* (001) Nb5V surface (C2/m): ML-r2SCAN+rVV10 E_surf 2.65 J/m2
* MgCr2V2S8 (Imm2): ML-G0W0 with spin-orbit coupling estimated band gap Eg 0.81 eV